Surrogate-model predictions

At the ML-r2SCAN+rVV10 level, Pbam Y4C5(010) on Fm-3m AcH2(111) shows a work of separation W_sep of 1.76 J/m^2.
According to ML-r2SCAN+rVV10, La(111) on Li2CO3(001) (zabuyelite structure) (remark: this method failed a lab check: a work of adhesion's change between two substrates) has a work of separation W_sep of 0.53 J/m^2.
At the ML-r2SCAN+rVV10 level, V6Si5(110) (Ibam) deposited on terbium(10-10) (P63/mmc) shows a work of separation W_sep of 3.52 J/m^2.
According to ML-r2SCAN+rVV10, V3B2(201) (P4/mbm) deposited on indium phosphide (110) (F-43m) (remark: this method failed a lab check: work of separation) has a work of separation W_sep of 2.62 J/m^2.
At the ML-r2SCAN+rVV10 level, CoPt(100) (P4/mmm) deposited on lutetium phosphate (100) (I41/amd) (remark: this method failed a lab check: work of separation) shows a work of separation W_sep of 0.74 J/m^2.
At the ML-r2SCAN+rVV10 level, Pm-3m FeRh(110) on Pm-3m LuMg(110) shows a work of separation W_sep of 3.21 J/m^2.
According to ML-r2SCAN+rVV10, Mn2Au(001) (I4/mmm) deposited on silver oxide (100) (Pn-3m) (remark: this method failed a lab check: work of separation) has a work of separation W_sep of 3.51 J/m^2.
According to ML-r2SCAN+rVV10, Cmcm SrSn(111) on Fm-3m Au(111) has a work of separation W_sep of 1.77 J/m^2.
According to ML-r2SCAN+rVV10, P6/mmm TaB2(10-11) on Cmcm YSi(010) has a work of separation W_sep of 2.53 J/m^2.
At the ML-r2SCAN+rVV10 level, beryllium oxide (11-20) (P63mc) deposited on yttrium platinum antimonide (110) (F-43m) shows a work of separation W_sep of 0.63 J/m^2.
At the ML-r2SCAN+rVV10 level, P-6m2 NbN(10-10) on I-43d Bi4Si3O12(110) (remark: this method failed a lab check: work of separation) shows a work of separation W_sep of 1.08 J/m^2.
According to ML-r2SCAN+rVV10, nickel monosilicide (111) (Pnma) deposited on titanium diselenide (0001) (P-3m1) has a work of separation W_sep of 1.29 J/m^2.
According to ML-r2SCAN+rVV10, the copper(001)/fluorite-type cadmium fluoride (110) interface (remark: this method failed a lab check: a work of adhesion's change between two substrates) has a work of separation W_sep of 1.09 J/m^2.
At the ML-r2SCAN+rVV10 level, tungsten disilicide (110) (I4/mmm) deposited on gallium selenide (0001) (P-6m2) (remark: this method failed a lab check: work of separation) shows a work of separation W_sep of 0.53 J/m^2.
According to ML-r2SCAN+rVV10, BaPd(010) (Cmcm) deposited on rubidium tetrachlorozincate (010) (Pnma) (remark: this method failed a lab check: work of separation) has a work of separation W_sep of 0.23 J/m^2.
At the ML-r2SCAN+rVV10 level, the ruthenium aluminide (110)/Zr-ended orthorhombic perovskite-type strontium zirconate (101) interface (remark: this method failed a lab check: a work of adhesion's change between two substrates) shows a work of separation W_sep of 1.53 J/m^2.
According to ML-r2SCAN+rVV10, sodium chloride (110) (Fm-3m) deposited on calcium sulfate (001) (Cmcm) has a work of separation W_sep of 0.33 J/m^2.
According to ML-r2SCAN+rVV10, P21/m Ir4Si5(100) on Pbcn Mo2C(101) has a work of separation W_sep of 4 J/m^2.
At the ML-r2SCAN+rVV10 level, Pm-3m TbMg(110) on Fm-3m NbC(100) shows a work of separation W_sep of 2.35 J/m^2.
According to ML-r2SCAN+rVV10, P63/mmc Ru(10-10) on P4/mmm Ca3BN3(110) (remark: this method failed a lab check: work of separation) has a work of separation W_sep of 2.59 J/m^2.
At the ML-r2SCAN+rVV10 level, TbMg(100) (Pm-3m) deposited on calcium stannate (001) (Pnma) (remark: this method failed a lab check: work of separation) shows a work of separation W_sep of 3.55 J/m^2.
According to ML-r2SCAN+rVV10, Au(111) on KMgF3(110) (cubic perovskite structure) (remark: this method failed a lab check: a work of adhesion's change between two substrates) has a work of separation W_sep of 0.42 J/m^2.
According to ML-r2SCAN+rVV10, copper(100) (Fm-3m) deposited on HZO(10-2) (P21) [ferroelectric hafnia (210)] (remark: this method failed a lab check: work of separation) has a work of separation W_sep of 1.21 J/m^2.
At the ML-r2SCAN+rVV10 level, P4/mmm CuAu(110) on Fd-3m YIr2(111) shows a work of separation W_sep of 3.08 J/m^2.
At the ML-r2SCAN+rVV10 level, copper dialuminide (211) (I4/mcm) deposited on ceria(111) (Fm-3m) (remark: this method failed a lab check: work of separation) shows a work of separation W_sep of 1.74 J/m^2.
According to ML-r2SCAN+rVV10, Pm-3m MgAu(111) on Fm-3m Rh(111) has a work of separation W_sep of 3.05 J/m^2.
According to ML-r2SCAN+rVV10, the lead(111)/rutile-type magnesium fluoride (100) interface (remark: this method failed a lab check: a work of adhesion's change between two substrates) has a work of separation W_sep of 0.29 J/m^2.
At the ML-r2SCAN+rVV10 level, P4mm BaTiO3(100) on Fd-3m Si(111) shows a work of separation W_sep of 1.97 J/m^2.
At the ML-r2SCAN+rVV10 level, Ru5Si3(110) (Pbam) deposited on V2MoO8(010) (Cmm2) (remark: this method failed a lab check: work of separation) shows a work of separation W_sep of 2.36 J/m^2.
At the ML-r2SCAN+rVV10 level, iridium oxide (100) (P42/mnm) deposited on actinium chloride (10-10) (P63/m) (remark: this method failed a lab check: work of separation) shows a work of separation W_sep of 1.27 J/m^2.
At the ML-r2SCAN+rVV10 level, the platinum(001)/lithium niobate-type lithium tantalate (11−20) interface (remark: this method failed a lab check: a work of adhesion's change between two substrates) shows a work of separation W_sep of 1.22 J/m^2.
According to ML-r2SCAN+rVV10, Ti2AlC(0001) (P63/mmc) deposited on SrSi6N8(010) (Imm2) (remark: this method failed a lab check: work of separation) has a work of separation W_sep of 3.63 J/m^2.